Estimated by a model fitted to DFT

## 4H-silicon carbide, defect pair of the oxygen interstitial and an aluminum substitutional on carbon
estimated DFT-HSE06 results
binding energy Eb (positive means attraction) for (Al_C–O_i)′ from Al_C′ + O_i^×: 0.66 eV

## m-hafnia, defect pair of a sodium substitutional on hafnium and an indium substitutional on hafnium
estimated DFT-HSE06 results
remark: shallow levels aren't counted
(4−/2−) level relative to the valence band maximum: 2.06 eV

## silicon, defect pair of a monovacancy and a strontium substitutional
ML-estimated DFT-HSE06 results
binding energy Eb (positive means attraction) for EF = Ev + Eg/2: 4.2 eV